* Mn4Co3Ru2Au3 [P4/mmm]: ML-r²SCAN interband contribution to ε2 at 1.5 eV 34.6
* Hf3Y [Pmmn]: ML-r²SCAN interband contribution to ε2 at 1.5 eV 25.6
* TiMnCuPd9 [C2]: ML-r²SCAN interband contribution to ε2 at 1.5 eV 36.6
* Ca2Co5B4 [Fmmm]: ML-r²SCAN interband contribution to ε2 at 1.5 eV 22.9
* Hf3Co2Rh [Cm]: ML-r²SCAN interband contribution to ε2 at 1.5 eV 30.2
* Sr3Ca6In9Pd6Ru2 [P31m]: ML-r²SCAN interband contribution to ε2 at 1.5 eV 21.0
* Sc2Bi [I4/mmm]: ML-r2SCAN+rVV10 interband contribution to ε2 at 1.5 eV 11.6
* Ba2GaPtCu6 [R-3m]: ML-r²SCAN interband contribution to ε2 at 1.5 eV 20.0
* Ti5AlCo3Pd3 [P4/nmm]: ML-r²SCAN interband contribution to ε2 at 1.5 eV 22.0
* BaCu2GeGa [I4mm]: ML-r²SCAN interband contribution to ε2 at 1.5 eV 17.4
* Ti7MnGe8HRu7 [Cmm2]: ML-r²SCAN interband contribution to ε2 at 1.5 eV 24.4
* Sc5RuNi4 [P4/mmm]: ML-r²SCAN interband contribution to ε2 at 1.5 eV 10.4
* palladium(II) selenide (PdSe) [R3m]: ML-r²SCAN interband contribution to ε2 at 1.5 eV 26.1
* LaMgPdGe2 [P4/nmm]: ML-r²SCAN interband contribution to ε2 at 1.5 eV 17.3
* ordered AgIn0.5Ga1.5 [R-3m]: ML-r²SCAN interband contribution to ε2 at 1.5 eV 38.0
* Sr2LaPt2 [P-3m1]: ML-r²SCAN interband contribution to ε2 at 1.5 eV 12.8
* ordered Zr0.5Ti0.5Co2 [F-43m]: ML-r²SCAN interband contribution to ε2 at 1.5 eV 39.1
* Ir2Zn5 [C2/c]: ML-r²SCAN interband contribution to ε2 at 1.5 eV 25.6
* Ho5Ge3N [P6_3/mcm]: ML-r²SCAN interband contribution to ε2 at 1.5 eV 16.6
* Ca6Pd2Ge [Fmmm]: ML-r2SCAN+rVV10 interband contribution to ε2 at 1.5 eV 19.0
* ZrScAuIn [P4mm]: ML-r²SCAN interband contribution to ε2 at 1.5 eV 17.4
* LaMg4Si2 [P42/mnm]: ML-r²SCAN interband contribution to ε2 at 1.5 eV 26.1
* Mo2NbRh3 [Pmma]: ML-r²SCAN interband contribution to ε2 at 1.5 eV 37.7
* Y8Ag2Zn [C2/m]: ML-r²SCAN interband contribution to ε2 at 1.5 eV 23.9